# Machine-learning estimates for real and hypothetical materials (not first-principles results)

[ML-r2SCAN] Y3Sc11Ag2Ru4Rh [Immm]: Poisson's ratio ν = 0.34
[ML-r2SCAN+rVV10] amorphous S23Si48Te29 (remark: a learned potential made the glass): mean nearest-neighbour bond distance = 2.37 Å
[ML-r2SCAN] YLuGa2Mo2S12 [C2/c], at 300 K: κL = 1.3 W/m-K
[ML-r2SCAN] La6Zr24Ti37W [I4/mmm]: elastic constant C44 = 34 GPa